Estimated by a model fitted to DFT

Formula, Symmetry, System, Theory, Remark, Result
wurtzite AlN, P63mc, Mg_Al-Na_i pair, ML-HSE06, -, binding energy at E_F = mid-gap 0.78 eV
HfO2, Pca21, Mo_Hf-O_i pair, surrogate HSE06, -, binding energy (Fermi level at mid-gap) 0.81 eV
cubic GaAs, -, Ta at a site normally held by Ga as a nearest neighbour of a vacancy left by a missing As atom, ML-HSE06, -, binding energy (positive if they attract) (Ta_Ga(+1) + v_As(+1) → Ta_Ga–v_As(+2)) 0.5 eV
monoclinic ZrO2, -, extra Fe atom between lattice sites adjacent to an interstitial O atom, ML-estimated HSE06, shallow levels aren't counted, location of ε(+1/0) above the valence band edge 2.16 eV